Lu4BaSi3O13 in P2_1/m, no. 11, (010) surface plane; ML-r2SCAN; ionization energy 5.94 eV
YCa2O2N in R3m, no. 160, (02-21) surface plane; ML-r2SCAN; ionization energy 3.05 eV
Zr2O2SeS in P21, (001) surface; ML-r2SCAN; ionization energy 7.07 eV
BiErO3 in Pna21, (310) surface; ML-r2SCAN+rVV10 (remark: 4f levels left out); ionization energy 5.20 eV
aluminum trichloride in Fddd, no. 70, (111) surface plane; ML-r2SCAN+D4; ionization energy 8.33 eV
GaKOF2 in Pbcm, no. 57, (100) surface plane; ML-r2SCAN; ionization energy 5.82 eV
ZrO2 in Pmmn, (103) surface; ML-r2SCAN; ionization energy 7.02 eV
strontium magnesium manganese oxide (Sr6Mg6Mn5O19) in P2_1/c, no. 14, (10-2) surface plane; ML-r2SCAN+U; ionization energy 3.48 eV